crystal	symmetry	method	result
Dy4Ca3Zn	P4/mmm	ML-DFT-r2SCAN	ε_2 at 1.5 eV excluding the intraband (Drude) term 19.1
Ba3Ga3P3N10	Pnna	ML-DFT-r2SCAN	zero-point vibrational energy 82 meV/atom